Rough figures, taken from calculations and perturbed at random

Q: What does approximate HSE06 give for the nearest-neighbour pair of a single In atom replacing Hf and a single Mg atom replacing Hf in monoclinic HfO2 (remark: the host may rearrange around In_Hf–Mg_Hf(+1); the host may rearrange around In_Hf–Mg_Hf(0))?
A: The +1/0 ionization level above the VBM is 0.33 eV.

Task: estimate the approximate HSE06 result for a sulfur atom occupying a silicon site beside indium in place of one silicon atom in diamond cubic Si in Fd-3m.
Answer: ε(+1/0) − E_V 1 eV

Task: estimate the approximate HSE06 result for a nearest-neighbor pair of a B_Al substitution and B replacing an Al atom in wurtzite AlN in P63mc.
Answer: +1/0 thermodynamic level (from VBM) 1.26 eV

Task: estimate the approximate HSE06 result for B on C's site next to Ge on Si's site in 4H-SiC in P63mc.
Answer: position of the 0/-1 level above the VBM 0.59 eV